A fitted model's guesses for real and hypothetical materials (not calculations).

When K2Te5 (C2/m) (temperature: 300) is calculated with ML-r2SCAN+rVV10, the direction-averaged phonon thermal conductivity of the isotopically pure crystal at 300 K from the Boltzmann transport equation with r2SCAN is 0.8 W/(m·K).
We ran ML-r²SCAN on a film of VPd on a-HfO₂ (remark: a learned potential made the glass) and found that its W_sep (unrelaxed) is 2.3 J m-2.
We ran ML-r²SCAN on Al₂Te₂S (Pmmn, #59) and found that its bulk elastic modulus is 19 GPa.
When ZnCo5Al4 (P4/mmm) is calculated with ML-r²SCAN, the bulk elastic modulus is 171 GPa.
We ran ML-r2SCAN+rVV10 with HSE06 band edges on I4/m Ti5Te4(110) on I4/mmm Ca4As2O(001) (remark: this method failed a lab check) and found that its φ_Bn is 0.8 eV.
We ran ML-r2SCAN on a learned potential's paths on Sr vacancy (V(Sr)) diffusion in Sr₆Ge₃Se₈S₄ (P2₁/m, #11) (ion charge: 2, path: the easiest) and found that its migration energy is 0.8 eV.
We ran ML-r²SCAN on Sc4In (I4/mmm) and found that its estimated E_g is 0.0 eV.
When GaNb₁₅O₃₂ (P4̄m2, #115) is calculated with ML-r2SCANh, the ΔE_f is -2.8 eV per atom.
We ran ML-r2SCAN+D3 on amorphous As14Ga8S51Te27 (remark: a learned potential made the glass) and found that its ΔE_f is -0.1 eV per atom.
When Pnma MoO3(100) on F-43m InP(110) is calculated with ML-r2SCAN+rVV10 with HSE06 band edges, the VBO (MoO₃ − InP) is -2.5 eV.
We ran ML-r2SCAN+rVV10 with HSE06 band edges on the Cu₂ZnSiTe₄(110)/cubic GeTe(110) heterojunction and found that its VBO (Cu₂ZnSiTe₄ − GeTe) is -0.5 eV.
When the junction between HgCdSe (Hg content 37.5%) and InAlAs (In content 12.5%) on a (001) InP substrate is calculated with ML-HSE06 + spin-orbit coupling (remark: this method failed a lab check), the VBO (Hg₀.₃₇₅Cd₀.₆₂₅Se − In₀.₁₂₅Al₀.₈₇₅As) is -0.1 eV.